Estimates, from a fitted model

# ML-estimated photoelectric work function [electron-volts]; ML-estimated volume per atom [Å³]; ML-estimated formation enthalpy [eV/atom]; ML-estimated thermal conductivity [W/(m K)]; ML-estimated linear thermal expansion coefficient [10⁻⁶/K]
La$_{0.24}$Sr$_{0.76}$B$_{6}$ (Pm-3m, #221): 2.58 10.49 -0.45 17.8 5.5
BiAsSe: 4.85 26.3 -0.20 0.85 16.0
Fe3Co2Sb5: 4.64 17.52 -0.13 4.79 12.9
V0.9Pt0.1: 4.49 13.85 -0.22 21.9 8.7
Re$_{0.95}$Cl$_{0.05}$: 5.11 14.85 -0.06 35.2 6.8
Hf$_{2}$SiC$_{3}$: 4.30 12.21 -0.67 16.6 6.5
Sr$_{0.24}$Ba$_{0.76}$GeO$_{3}$: 4.34 16.39 -2.6 1.77 10.9
SrAu$_{4}$: 4.01 20.8 -0.43 46.0 15.9